{"compound": "non-crystalline TeO2–SnO2–Al2O3–Ga2O3 (41.5 mol% TeO2, 36.6 mol% SnO2, 12.8 mol% Al2O3, 9.1 mol% Ga2O3)", "method": "ML-r2SCAN+rVV10", "remark": "a learned potential made the glass", "density [g/cm³]": 5.39}
{"compound": "monoclinic Ni5O8", "space_group": "#12", "system": "temperature: 300 K", "method": "ML-r2SCAN+U", "isotopically pure lattice thermal conductivity [W/(m K)]": 36}
{"compound": "Ag3TaS4", "space_group": "P-43m", "system": "N on S's site, in the growth that favours it most", "method": "ML-r2SCAN+rVV10 with HSE06 band edges", "remark": "further charges may be stable", "formation energy with Fermi level in mid gap [eV]": 2.94}
{"compound": "monoclinic Sb(NO3)3", "space_group": "#14", "method": "ML-r2SCAN+rVV10", "formation energy [eV/atom]": -0.54}
{"compound": "rhombohedral HgGa4As4Se", "space_group": "#160", "system": "Cl dopant on a Se site", "method": "ML-r2SCAN+rVV10 with HSE06 band edges", "remark": "further charges may be stable", "transition level above valence band (0/-1) [eV]": 0.96}
{"compound": "orthorhombic BaYCuTe3", "space_group": "#63", "system": "neutral Te-site vacancy, Te-rich growth conditions", "method": "ML-r2SCAN+rVV10", "formation energy [eV]": 3.42}
{"compound": "triclinic BiZrS4", "space_group": "#2", "method": "ML-r2SCANh", "remark": "without LO-TO splitting", "highest zone-center phonon frequency [cm-1]": 457}
{"compound": "Ta9VO25", "space_group": "I-4", "method": "ML-hybrid DFT (HSE06)", "electronic permittivity": 4.41}
{"compound": "BaAg2Al", "space_group": "R-3m", "system": "(0001) surface", "method": "ML-DFT-PBEsol", "work function [eV]": 1.89}
{"compound": "cubic GaSb(110) on a foordite SnNb2O6(100) substrate", "method": "ML-r2SCAN+rVV10 with HSE06 band edges", "valence offset (film less substrate) [eV]": 1.37}
{"compound": "K3GeTaSi3O12", "space_group": "Cc", "method": "ML-DFT (r2SCAN)", "electronic permittivity by r2SCAN": 2.80}
{"compound": "NiAl in contact with AlGaN2(000-1)", "method": "ML-r2SCAN with HSE06 band edges", "remark": "this method failed a lab check", "electron barrier [eV]": 1.38}
{"compound": "YPb2 in contact with N-terminated diamond(001)", "method": "ML-DFT (r2SCAN)", "interface energy [J/m²]": 1.95}
{"compound": "CdGa4Sb4S", "space_group": "Cm", "method": "ML-DFT (r2SCAN)", "predicted band gap [eV]": 0.51}
{"compound": "tetragonal Sr2MnSn4IrPt5", "space_group": "#123", "method": "ML-DFT (r2SCAN)", "shear modulus [GPa]": 29.4}